$\mathrm{S_{O}}$ in Bi$_{2}$O$_{2}$Se (bismuth oxyselenide) (C2/c, No. 15) was studied in ML-HSE06 (remark: further charges may be stable), where its (+1/0) charge transition level above the VBM equals 0.37 eV.
Nd on Zn's site in Zn2Sn2AsP3 (C2) was studied in ML-r²SCAN with HSE06 band edges (remark: further charges may be stable; 4f levels left out), where its (+1/0) charge transition level above the VBM equals 1.36 eV.
Within ML-r²SCAN with HSE06 band edges, $\mathrm{V_{O}}$ in Ni$_{2}$CaWO$_{6}$ (P2$_{1}$/c, No. 14) (remark: further charges may be stable) is found to have a (+1/0) charge transition level above the VBM of 3.23 eV.
$\mathrm{Cd_{i}}$ in Cd$_{4}$Si$_{2}$GeAsP$_{7}$ (P$\bar{1}$, No. 2) was studied in ML-r²SCAN with HSE06 band edges (remark: further charges may be stable), where its (+1/0) charge transition level above the VBM equals 1.11 eV.
A vacancy on the C sublattice in SmAl3C3 (P63/mmc, #194) was studied in ML-r²SCAN with HSE06 band edges (remark: further charges may be stable; 4f levels left out), where its (+1/0) charge transition level above the VBM equals 0.54 eV.
$\mathrm{N_{O}}$ in MgSn$_{2}$O$_{5}$ (Cmcm, No. 63) was studied in ML-HSE06 (remark: further charges may be stable), where its (+1/0) charge transition level above the VBM equals 0.72 eV.
Within ML-HSE06, $\mathrm{Se_{Ba}}$ in BaLaInSe$_{4}$ (P2$_{1}$/m, No. 11) (remark: further charges may be stable) is found to have a (+1/0) charge transition level above the VBM of 0.32 eV.
Within ML-HSE06, $\mathrm{Si_{Al}}$ in SrLaAlTiO$_{6}$ (F$\bar{4}$3m, No. 216) (remark: further charges may be stable) is found to have a (+1/0) charge transition level above the VBM of 4.05 eV.
Within ML-HSE06, $\mathrm{F_{Se}}$ in As$_{2}$Se$_{3}$ (diarsenic triselenide) (P2$_{1}$/c, No. 14) (remark: further charges may be stable) is found to have a (+1/0) charge transition level above the VBM of 1.03 eV.
Within ML-HSE06, $\mathrm{Li_{i}}$ in Te (tellurium) (P3$_{1}$21, No. 152) (remark: further charges may be stable) is found to have a (+1/0) charge transition level above the VBM of 0.65 eV.
Within ML-r²SCAN+rVV10 with HSE06 band edges, F vacancy in PrNdF6 (Pmc21) (remark: further charges may be stable; 4f levels left out) is found to have a (+1/0) charge transition level above the VBM of 7.56 eV.
Within ML-HSE06, $\mathrm{Ge_{Ba}}$ in Ba$_{3}$ZrO$_{5}$ (Pnma, No. 62) (remark: further charges may be stable) is found to have a (+1/0) charge transition level above the VBM of 2.02 eV.
$\mathrm{V_{Ge}}$ in ordered ZnSn$_{0.5}$Ge$_{0.5}$P$_{2}$ (I$\bar{4}$, No. 82) was studied in ML-r²SCAN with HSE06 band edges (remark: further charges may be stable), where its (+1/0) charge transition level above the VBM equals 0.28 eV.
Within ML-HSE06, $\mathrm{Dy_{Cd}}$ in TiCd$_{10}$Te$_{2}$S$_{8}$O$_{2}$ (C2, No. 5) (remark: further charges may be stable; 4f levels left out) is found to have a (+1/0) charge transition level above the VBM of 1.66 eV.
F on O's site in V2O5 (C2/m) was studied in ML-r²SCAN+rVV10 with HSE06 band edges (remark: further charges may be stable), where its (+1/0) charge transition level above the VBM equals 2.48 eV.
Within ML-r²SCAN with HSE06 band edges, $\mathrm{S_{N}}$ in Zr$_{3}$N$_{4}$ (trizirconium tetranitride) (Pnma, No. 62) (remark: further charges may be stable) is found to have a (+1/0) charge transition level above the VBM of 1.99 eV.
Within ML-r²SCAN with HSE06 band edges, $\mathrm{N_{O}}$ in Ca$_{6}$MoO$_{8}$ (Fm$\bar{3}$m, No. 225) (remark: further charges may be stable) is found to have a (+1/0) charge transition level above the VBM of 0.58 eV.
Within ML-r²SCAN with HSE06 band edges, $\mathrm{Mn_{Zr}}$ in ZrGeO$_{4}$ (zirconium orthogermanate) (P2/c, No. 13) (remark: further charges may be stable) is found to have a (+1/0) charge transition level above the VBM of 0.92 eV.
Within ML-DD-RSH-CAM, O vacancy in Sc7Ga(AsO4)8 (P-4m2) (remark: further charges may be stable) is found to have a (+1/0) charge transition level above the VBM of 3.14 eV.
Within ML-r²SCAN with HSE06 band edges, Ca vacancy in CaMgP14 (Imma) (remark: further charges may be stable) is found to have a (+1/0) charge transition level above the VBM of 0.41 eV.
Within ML-HSE06, $\mathrm{Zr_{La}}$ in Cs$_{3}$LaAuF$_{9}$ (Pbcn, No. 60) (remark: further charges may be stable) is found to have a (+1/0) charge transition level above the VBM of 3.12 eV.
Within ML-HSE06, $\mathrm{H_{i}}$ in ScVO$_{4}$ (scandium orthovanadate) (Cmcm, No. 63) (remark: further charges may be stable) is found to have a (+1/0) charge transition level above the VBM of 3.14 eV.
$\mathrm{N_{C}}$ in C (carbon) (Fd$\bar{3}$m, No. 227) was studied in ML-HSE06 (remark: further charges may be stable), where its (+1/0) charge transition level above the VBM equals 3.35 eV.
Within ML-r²SCAN with HSE06 band edges, $\mathrm{W_{Nb}}$ in Nb$_{2}$O$_{5}$ (diniobium pentoxide) (C2/m, No. 12) (remark: further charges may be stable) is found to have a (+1/0) charge transition level above the VBM of 3.21 eV.